Calculated results with some random noise added

N on O's site next to Si on La's site in hexagonal La2O3 [P-3m1] was studied in approximate HSE06, where its binding energy of the neutral pair equals 2.52 eV.

Within approximate HSE06, a single Sr atom replacing Hf and Sr occupying one Hf site on neighbouring sites in Hf0.5Zr0.5O2 in hafnia's polar orthorhombic form, with Hf and Zr in alternate (001) planes (remark: the host may rearrange around Sr_Hf–Sr_Hf(0)) is found to have a binding energy of the 0 complex of 0.84 eV.

Within approximate HSE06, the F_O-V_Zr pair in monoclinic ZrO2 (remark: the host may rearrange around F_O–v_Zr(0); F_O–v_Zr can rearrange into a lower defect) is found to have a location of ε(0/-3) above the valence band edge of 1.89 eV.

F at a site normally held by O with F at a site normally held by O as its nearest neighbour in bixbyite In2O3 was studied in approximate HSE06, where its charge-conserving binding energy for F_O(+1) + F_O(+1) → F_O–F_O(+2) equals -0.84 eV.

Within approximate HSE06, the Be-on-B substitution as a nearest neighbour of Si on the As sublattice in cubic BAs [F-43m] is found to have a fixed-charge binding energy (q = -1) of -0.4 eV.

Within approximate HSE06, the N_C-Sc_Si pair in 4H-SiC [P63mc] is found to have an equilibrium binding energy at the conduction band's bottom of 1.3 eV.

Within approximate HSE06, In on Ga's site next to Li on Ga's site in wurtzite GaN is found to have a transition level above valence band (+1/0) of 0.3 eV.

Within approximate HSE06, Ti at a site normally held by Hf directly beside an interstitial F atom in baddeleyite-type HfO2 (remark: Ti_Hf–F_i can rearrange into a lower defect; F_i can rearrange into a lower defect) is found to have a charge-conserving binding energy for Ti_Hf(-2) + F_i(-1) → Ti_Hf–F_i(-3) of -0.5 eV.